Calculated results with some random noise added

formula	space group	case	theory	remark	result
CdTe	F-43m	interstitial As carrying total charge -1, zinc-blende	approximate HSE06	-	kinetic barrier to long-range diffusion (in all three dimensions) 0.69 eV
SiC	P63mc	interstitial Ni diffusion, 4H, charge 0	approximate r2SCAN	-	hopping barrier for long-range diffusion (within the (0 0 1) plane) 1.38 eV
GaP	-	F in interstitial configuration [-1], zinc-blende	approximate r2SCAN	-	kinetic barrier to long-range diffusion (in all three dimensions) 1.36 eV
GaAs	F-43m	gold migration by the interstitial mechanism, zinc-blende, charge +1	approximate HSE06	-	hopping barrier for long-range diffusion (in all three dimensions) 0.09 eV
SrTiO3	I4/mcm	interstitial Be diffusion, tetragonal, charge +2	approximate r2SCAN	-	diffusion barrier (in all three dimensions) 1.23 eV
BN	P63/mmc	diffusing S interstitials in the 0 charge state, hexagonal	approximate r2SCAN	-	rate-limiting migration barrier (within the (0 0 1) plane) 0.03 eV
fcc Ir	-	Re substituting Ir and migrating via a Ir vacancy	approximate r2SCAN	-	energy barrier for diffusion (excluding formation) (in all three dimensions) 3.55 eV
zircon, ZrSiO4	-	Ti on interstitial sites in the +4 charge state	approximate HSE06	In r2SCAN a form with the displaced host atom further from the guest, or the host further rearranged, lies up to 0.6 eV below the lowest compact form	migration barrier (along [0 0 1]) 0.55 eV
YF3	Pnma	hafnium migration by the interstitial mechanism, orthorhombic, charge +4	approximate r2SCAN	The lowest form's or the saddle's largest moves, in the smaller cell and then in HSE06, add up to over 0.8 Å, so HSE06's value is less sure	migration enthalpy (along [0 1 0]) 1.29 eV
HfSiO4	I41/amd	Au interstitial with charge -1, zircon-type	approximate r2SCAN	-	diffusion barrier (along [0 0 1]) 0.02 eV
MgO	Fm-3m	interstitial Br diffusion, rock-salt, charge +1	approximate HSE06	The lowest form's or the saddle's largest moves, in the smaller cell and then in HSE06, add up to over 0.8 Å, so HSE06's value is less sure	migration barrier (in all three dimensions) 2.66 eV
ZnS	-	Ti on the Zn site paired with a Zn vacancy in the 0 charge state, zinc-blende	approximate HSE06	-	long-range migration barrier (in all three dimensions) 0.8 eV
GeO2	P3121	mobile interstitial F, q = +1, α-quartz	approximate HSE06	-	activation energy for migration (along [0 0 1]) 1.56 eV
wurtzite ZnO	-	Al_Zn with a neighbouring V_Zn in charge state -1	approximate r2SCAN	-	migration barrier (within the (0 0 1) plane) 1.97 eV
La2O3	P-3m1	Ga interstitial in charge state +1, hexagonal	approximate r2SCAN	-	long-range migration barrier (within the (0 0 1) plane) 1.32 eV
zinc-blende InP	-	Na(i) in the +1 charge state	approximate HSE06	-	kinetic barrier to long-range diffusion (in all three dimensions) 0.55 eV